Estimated by a model fitted to DFT

Compound; Theory; Work of separation [J/m²]
P6/mmm ScB2(0001) on P63/mmc Ti3AlC2(0001); estimated r²SCAN+rVV10; 8.8